Estimated by a model fitted to DFT

When La2SiO5 (10-1) (P21/c)/Al2Ge2O7 (100) (C2/c) is calculated with ML-estimated r²SCAN+rVV10, the work of separation W_sep is 1.1 J m⁻².
We ran ML-estimated r²SCAN+rVV10 on GeSe (100) (Pnma)/YOF (0001) (R-3m) and found that its work of separation W_sep is 0.33 J m⁻².
We ran ML-estimated r²SCAN+rVV10 on TaP (001) (I41md)/K2Se (110) (Fm-3m) (remark: this method failed a lab check: work of separation) and found that its work of separation W_sep is 1.19 J m⁻².
When Rh (110) (Fm-3m)/MgGeP2 (001) (I-42d) is calculated with ML-estimated r²SCAN+rVV10 (remark: this method failed a lab check: work of separation), the work of separation W_sep is 3.73 J m⁻².
When NiSb (10-11) (P63/mmc)/YSb (100) (Fm-3m) is calculated with ML-estimated r²SCAN+rVV10, the work of separation W_sep is 1.58 J m⁻².
We ran ML-estimated r²SCAN+rVV10 on Nb5B6 (010) (Cmmm)/In (101) (I4/mmm) and found that its work of separation W_sep is 2.92 J m⁻².
When F-43m GaAs(111)B on Fm-3m CdF2(111) is calculated with ML-estimated r²SCAN+rVV10, the work of separation W_sep is 0.72 J m⁻².
When ZnSe (110) (F-43m)/CaIn2P2 (10-10) (P63/mmc) is calculated with ML-estimated r²SCAN+rVV10, the work of separation W_sep is 0.66 J m⁻².
We ran ML-estimated r²SCAN+rVV10 on Pnma NaMgF3(010) on P-4m2 Si3Ge(110) [diamond structure (100)] and found that its work of separation W_sep is 0.66 J m⁻².
When Pnma NiSi(001) on P63/mmc Hf(10-11) is calculated with ML-estimated r²SCAN+rVV10, the work of separation W_sep is 4.58 J m⁻².
We ran ML-estimated r²SCAN+rVV10 on Nb (100) (Im-3m)/RuAl2 (001) (Fddd) (remark: this method failed a lab check: work of separation) and found that its work of separation W_sep is 3.42 J m⁻².
We ran ML-estimated r²SCAN+rVV10 on Ca (111) (Fm-3m)/Ti2N (110) (P42/mnm) and found that its work of separation W_sep is 1.76 J m⁻².
We ran ML-estimated r²SCAN+rVV10 on TaAs (101) (I41md)/RbCaF3 (110) (Pm-3m) (remark: this method failed a lab check: work of separation) and found that its work of separation W_sep is 1.04 J m⁻².
We ran ML-estimated r²SCAN+rVV10 on Fe4N (110) (Pm-3m)/CdP2 (100) (Pna21) (remark: this method failed a lab check: work of separation) and found that its work of separation W_sep is 1.85 J m⁻².
When Pd7Se4 (110) (P21212)/Cu3Sn (001) (Pmmn) is calculated with ML-estimated r²SCAN+rVV10, the work of separation W_sep is 2.1 J m⁻².
We ran ML-estimated r²SCAN+rVV10 on TiSi2 (021) (Cmcm)/TaRu (101) (P4/mmm) and found that its work of separation W_sep is 4.04 J m⁻².